Formula	Symmetry	Theory	Energy difference from the first conduction band to the next with the same spin [eV]
Rb2K3RuO6	C2/m	ML-r²SCAN	0.1